Machine-learning estimates, not calculations

In(101) (I4/mmm)/Sc₅Si₃(101̄0) (P6₃/mcm) by estimated r2SCAN+rVV10 → work per unit area to separate the interface into two free surfaces 2.2 J m-2
ZrRu(110) (Pm3̄m)/Au(111) (Fm3̄m) by estimated r2SCAN+rVV10 → work per unit area to separate the interface into two free surfaces 3.4 J m-2
MgPd(110) (Pm3̄m)/Cr₃C(011) (Pnma) by estimated r2SCAN+rVV10 → work per unit area to separate the interface into two free surfaces 3.5 J m-2
VTc(100) (Pm3̄m)/W(111) (Pm3̄n) by estimated r2SCAN+rVV10 → work per unit area to separate the interface into two free surfaces 5.8 J m-2
C2/c NdB3O6(10-1) on P-43m Cu3NbS4(100) by estimated r2SCAN+rVV10 → work per unit area to separate the interface into two free surfaces 0.6 J m-2
TiS₃(101) (P2₁/m)/GeAsSe(001) (Pnna) by estimated r2SCAN+rVV10 → work per unit area to separate the interface into two free surfaces 0.2 J m-2
YGe(010) (Cmcm)/InP(110) (F4̄3m) by estimated r2SCAN+rVV10 (remark: this method failed a lab check: work of separation) → work per unit area to separate the interface into two free surfaces 1.5 J m-2
Ti₃B₄(001) (Immm)/Sn(100) (I4₁/amd) by estimated r2SCAN+rVV10 → work per unit area to separate the interface into two free surfaces 2.8 J m-2
SiO₂(110) (I4̄2d)/ZnTiO₃(101̄4) (R3̄) by estimated r2SCAN+rVV10 → work per unit area to separate the interface into two free surfaces 2 J m-2
Sr(0001) (P6₃/mmc)/CaZn₂As₂(0001) (P3̄m1) by estimated r2SCAN+rVV10 (remark: this method failed a lab check: work of separation) → work per unit area to separate the interface into two free surfaces 1.5 J m-2
Bi₂TeO₅(100) (Aem2)/RuP₂(010) (Pnnm) by estimated r2SCAN+rVV10 → work per unit area to separate the interface into two free surfaces 0.7 J m-2
CdS(112̄0) (P6₃mc)/CuInSe₂(110) (I4̄2d) by estimated r2SCAN+rVV10 → work per unit area to separate the interface into two free surfaces 0.4 J m-2
Pd(100) (Fm3̄m)/BeS(110) (F4̄3m) by estimated r2SCAN+rVV10 (remark: this method failed a lab check: work of separation) → work per unit area to separate the interface into two free surfaces 1.5 J m-2
ScAl₃(111) (Pm3̄m)/AlInP₂(100) (P4̄m2) [zincblende (110)] by estimated r2SCAN+rVV10 (remark: this method failed a lab check: work of separation) → work per unit area to separate the interface into two free surfaces 1.5 J m-2
SrF₂(110) (Fm3̄m)/Ag₂O(110) (Pn3̄m) by estimated r2SCAN+rVV10 → work per unit area to separate the interface into two free surfaces 0.8 J m-2
VTc(110) (Pm3̄m)/SrHfO₃(001) (Pnma) by estimated r2SCAN+rVV10 (remark: this method failed a lab check: work of separation) → work per unit area to separate the interface into two free surfaces 2.2 J m-2
Pd₃S(001) (Cmcm)/TiSi₂(001) (Fddd) by estimated r2SCAN+rVV10 → work per unit area to separate the interface into two free surfaces 3.2 J m-2
P63/mcm Ti5Si3(0001) on R-3m La2GeI2(0001) by estimated r2SCAN+rVV10 (remark: this method failed a lab check: work of separation) → work per unit area to separate the interface into two free surfaces 1 J m-2
NbRu(101) (P4/mmm)/Pd₅B₂(100) (C2/c) by estimated r2SCAN+rVV10 → work per unit area to separate the interface into two free surfaces 3.9 J m-2
TiRe(110) (Pm3̄m)/Pm(0001) (P6₃/mmc) by estimated r2SCAN+rVV10 → work per unit area to separate the interface into two free surfaces 3.2 J m-2
SrS₂(112) (I4/mcm)/Te(101̄0) (P3₁21) by estimated r2SCAN+rVV10 → work per unit area to separate the interface into two free surfaces 0.5 J m-2
TiGa₃(101) (I4/mmm)/Pd(111) (Fm3̄m) by estimated r2SCAN+rVV10 → work per unit area to separate the interface into two free surfaces 4.1 J m-2
TaNi₂(001) (I4/mmm)/Nb₃Sn(110) (Pm3̄n) by estimated r2SCAN+rVV10 → work per unit area to separate the interface into two free surfaces 4.6 J m-2
Pd₃Te₂(110) (Cmcm)/ZrPtGe(001) (Pnma) by estimated r2SCAN+rVV10 → work per unit area to separate the interface into two free surfaces 2.9 J m-2